Machine-learning estimates, not calculations

formula; method; work per unit area to separate the interface into two free surfaces [J m-2]
ScRh3 (100) (Pm-3m)/ErMg (110) (Pm-3m) interface; ML-r2SCAN+rVV10; 4.24